These calculated values have been blurred a little, so none is exact

Formula, System, Theory, Migration barrier (in all three dimensions) [eV]
cuprite Cu2O, "diffusion of interstitial Na, charge state +1", approximate r2SCAN, 0.11
rocksalt ZrN, diffusion of interstitial F, approximate r2SCAN, 1.77